* Li2BiS3 (space group Immm): ML-r²SCAN net magnetic moment 0.000 μB per atom
* Sr3O2F2 (space group Fdd2): ML-r²SCAN+rVV10 net magnetic moment 0.000 μB per atom
* Ca6P3O (space group I4/m): ML-r²SCAN+rVV10 net magnetic moment 0.081 μB per atom
* Ac6Pt7Al16 (space group I422): ML-r²SCAN net magnetic moment 0.000 μB per atom
* Ga4Si2Ni15Bi3 (space group Cm): ML-r²SCAN net magnetic moment 0.001 μB per atom
* Y2SnGeN4 (space group C2/m): ML-HSEsol net magnetic moment 0.000 μB per atom
* CrCoIrAl (space group F-43m): ML-r²SCAN net magnetic moment 0.765 μB per atom
* LaTi2Si4 (space group Immm): ML-r²SCAN net magnetic moment 0.000 μB per atom
* BaAlO(O2) (space group P21/m): ML-HSE net magnetic moment 0.000 μB per atom
* BaCeAl2AgSe4S2 (space group Cmcm): ML-r²SCAN net magnetic moment 0.032 μB per atom
* Co2PdPtSi2 (space group P4mm): ML-r²SCAN net magnetic moment 0.001 μB per atom
* Co2NiPt2Au5O14 (space group P4/mmm): ML-r²SCAN+U net magnetic moment 0.008 μB per atom